Machine-learning estimates, not calculations

crystal & symmetry & system & method & migration barrier [eV] \\
\hline
diamond-cubic germanium & Fd$\bar{3}$m & Mn hopping between interstitial positions, q=+1 & surrogate HSE06 & 0.37 \\